Machine-learning estimates, not calculations

Task: estimate the estimated r2SCAN+rVV10 result for Pcca BiGaO3(001) on Cmc21 Bi2SiO5(100).
Answer: work of separation 1.71 J m-2

Q: What does estimated r2SCAN+rVV10 give for Pm-3m TbZn(111) on P-3m1 MgBr2(0001) (remark: this method failed a lab check: work of separation)?
A: The work of separation is 0.74 J m-2.

Task: estimate the estimated r2SCAN+rVV10 result for the cubic LaRu2(100)/hexagonal YB2(11-20) interface.
Answer: work of separation 3.5 J m-2

Task: estimate the estimated r2SCAN+rVV10 result for the hexagonal FeSn(10-10)/cubic LaB6(111) interface.
Answer: work of separation 1.59 J m-2

Task: estimate the estimated r2SCAN+rVV10 result for the orthorhombic LaRh(010)/SiO2(001) (P41212) interface (remark: this method failed a lab check: work of separation).
Answer: work of separation 2.2 J m-2

Task: estimate the estimated r2SCAN+rVV10 result for Cu(001)/SrO(001) (remark: this method failed a lab check: a work of adhesion's change between two substrates).
Answer: work of separation 0.98 J m-2

Task: estimate the estimated r2SCAN+rVV10 result for Pm-3m TmIn3(111) on P63/mmc K3As(0001) (remark: this method failed a lab check: work of separation).
Answer: work of separation 0.63 J m-2

Q: What does estimated r2SCAN+rVV10 give for Sr(001) on CoSi(110) (FeSi structure) (remark: this method has passed no lab check, and failed one on pairs that react)?
A: The work of separation is 1.94 J m-2.